ML-r2SCAN+SOC predicts that SrScIO6 in P312 has a r2SCAN-calculated gap including spin-orbit effects of 3.2 eV.
ML-r2SCAN meta-GGA predicts that MgZrO in P4/nmm has a volume per atom of 14 Å^3/atom.